Estimates for ideal, clean interfaces

Fm-3m DyH2(110)/I4/mmm Ba2HfS4(110) interface
functional: ML-predicted r²SCAN+rVV10
remark: this method failed a lab check: work of separation
work of separation per unit area: 1 J m-2